1. Ca2SnO4 (space group Cmce): ML-r2SCAN hole mass 3.00 m_e